Calculated results with some random noise added

LiTaO3 in R3c, interstitial La atoms in the +3 charge state, rhombohedral by approximate HSE06 → migration barrier (within the (0 0 1) plane) 5.15 eV
zinc-blende GaSb, Zr atom at an interstitial site with charge +1, unpaired electrons: 3 by approximate HSE06 (remark: If the spin changes on the way, to 1 unpaired electrons, the barrier in r2SCAN could be as low as 1.47 eV) → migration enthalpy (in all three dimensions) 1.63 eV